Estimates from a network trained on simulations for real and hypothetical materials (not first-principles results)

1. c-BN(001)–ScCo interface: ML-r2SCAN with HSE06 band edges (remark: this method failed a lab check) n-type barrier height 3.2 eV
2. BeAl2SnSb4 (P3m1): ML-GW (G₀W₀@HSE06) predicted Eg 0.6 eV
3. HfCa3Sb4 (R3): ML-DFT-r2SCAN bulk modulus B0 45 GPa
4. Ba10Sn22Pt7Au3 (Pmmm): ML-DFT-r2SCAN resistivity ρ at 300 K 78 micro-ohm cm
5. Mg7Cu10Ag4BiIr (Cmmm): ML-DFT-r2SCAN predicted Eg 0.0 eV
6. Mg3Ir on amorphous HfSiO4: ML-DFT-r2SCAN (remark: a learned potential made the glass) unrelaxed Wad 1.5 J/m²
7. TlBrTe (Fmm2): ML-HSEsol ion-clamped dielectric constant 7.7
8. film of Rh3La on a-Al2O3: ML-DFT-r2SCAN (remark: a learned potential made the glass; this method failed a lab check) effective work function 3.8 eV
9. Rh4Ti3Te4 (P-43m): ML-DFT-r2SCAN rigidity modulus 48 GPa
10. LaxBi1−xInO3 (x = 0.5)/PbSnxTi1−xO3 (x = 0.75) interface, coherently strained to (001)-oriented BiScO3: an ML model of a dielectric-dependent hybrid+SOC (remark: this method failed a lab check) conduction band offset ΔEc (positive if lower in La0.5Bi0.5InO3) -0.7 eV
11. pyrochlore Tm2Ti2O7, Zr-for-Tm substitution (ZrTm), growth conditions most conducive to defect formation: ML-r2SCAN with HSE06 band edges (remark: further charges may be stable) defect formation energy at mid-gap -0.6 eV
12. Zr2Zn2Ga2AgSn2 (P-62m), (10-11) facet: ML-DFT-r2SCAN surface energy per unit area 0.9 J/m²